Compound & Space group & Case & Functional & Remark & Result \\
\hline
In0.6875Al0.3125P/In0.1875Ga0.8125As0.1875P0.8125 on GaAs(001) & - & - & ML-HSE06 with spin–orbit coupling & this method failed a lab check & conduction-band offset (In$_{0.1875}$Ga$_{0.8125}$As$_{0.1875}$P$_{0.8125}$ minus In$_{0.6875}$Al$_{0.3125}$P) -0.05 eV \\
amorphous Ta0.6La0.4O2.1 on InGaAs2 & - & - & ML-r²SCAN with hybrid band edges & a learned potential made the glass; this method failed a lab check & conduction-band offset (Ta$_{0.6}$La$_{0.4}$O$_{2.1}$ minus InGaAs$_2$) 2.56 eV \\
(0 1 0) monoclinic SeTeZn$_2$ surface & Cm & - & an ML model of the study of adsorption in HSE06+D4 (starting from r²SCAN+rVV10's structures) & - & energy of adsorption of sulfur from D4-corrected HSE06 0.60 eV \\
Ag (111)/Ta-terminated TaB$_2$ (0001) & - & - & ML-r²SCAN+rVV10 & this method failed a lab check & reversible work per unit area to separate the interface into two free surfaces 3.29 J/m2 \\
amorphous Si$_{0.55}$Mg$_{0.45}$O$_{1.415}$N$_{0.09}$ & - & - & an ML model of a learned potential & - & density 2.61 g/cc \\
tetragonal RuO$_2$ (100) grown on monoclinic ScNbO$_4$ (010) & - & - & ML-r²SCAN+rVV10 & this method failed a lab check & work per unit area to separate the interface into two free surfaces 1.19 J/m2 \\
ScNb5C6 & Pmmm & neutral C vacancy, C-rich & ML-r2SCAN meta-GGA & - & E$_{form}$ -0.08 eV \\
NiMnTe2 & P4/mmm & - & ML-HSE06 hybrid DFT & - & estimated band gap E$_g$ 0.00 eV \\
triclinic O$_3$SnW & P1 & - & ML-r²SCAN+U & - & estimated band gap E$_g$ 0.08 eV \\
orthorhombic Ga$_{12}$Li$_4$MgZn$_{12}$ & Pmma & - & ML-r2SCAN meta-GGA & - & modulus of elasticity in shear 32.4 GPa \\
BaBiIn4 & P4/mbm & - & ML-r2SCAN meta-GGA & - & ρ(300 K) 51 μΩ-cm \\
rhombohedral Pb$_7$PdPt$_{22}$Ti$_{28}$Zr$_4$ & R$\bar{3}$m & - & ML-r2SCAN meta-GGA & - & E$_{form}$ -0.81 eV atom⁻¹ \\
monoclinic BeCsP & C2/m & - & ML-r²SCAN, quasi-harmonic to first order & - & α$_V$/3 at 300 K (r2SCAN) 19.3 ppm/°C \\
La3AlTiS7 & P21 & (101) surface, from the bulk band edges & ML-r2SCAN meta-GGA & - & VBM depth below vacuum 4.17 eV \\
C9H12BaNO4 & No. 4 & - & ML-r²SCAN+rVV10 & - & electron effective mass 7.9 mₑ \\
Re$_3$Mn/amorphous HfO$_2$ & - & - & ML-r2SCAN meta-GGA & a learned potential made the glass; this method failed a lab check & effective work function 4.05 eV \\
triclinic AgI$_4$MnO$_{12}$ & P$\bar{1}$ & - & ML-r²SCAN+rVV10 & - & hole effective mass m$_p$* 14.7 mₑ \\
cubic MgIn$_2$S$_4$ (100) grown on orthorhombic Ca$_3$Ti$_2$O$_7$ (110) & - & - & ML-r²SCAN+rVV10 & this method failed a lab check & work per unit area to separate the interface into two free surfaces 1.09 J/m2 \\
a-SiO$_2$/(B,Te)O$_x$/a-HfO$_2$ (B:Te = 50:50 in the interlayer) & - & - & ML-r2SCAN meta-GGA & a learned potential made the glass; this method failed a lab check; the HfO2 is largely crystalline & threshold voltage shift ΔV$_{th}$ -0.737 V \\
rhombohedral PdRh$_2$Sc$_4$Zn & R$\bar{3}$m & - & ML-r2SCAN meta-GGA & - & plasma frequency 4.80 eV \\
triclinic O$_{14}$P$_4$Rh$_2$Sr & P$\bar{1}$ & - & ML-r2SCAN meta-GGA & without LO-TO splitting & top zone-centre optical mode 1224 cm-1 \\
NiSi5 & C2/m & - & ML-r2SCAN meta-GGA & - & modulus of elasticity in shear 66 GPa \\
Mn$_2$Ga$_2$S$_5$ in bilayer form & - & - & ML-r²SCAN+rVV10 & this method failed a lab check & energy per unit area required to separate the layers 0.273 J/m2 \\
monoclinic O$_6$Se$_2$Ti & P2$_1$/c & Nb-for-Ti substitution & ML-r²SCAN with HSE06 band edges & further charges may be stable & (+/0) defect level above the top of the valence band 3.38 eV \\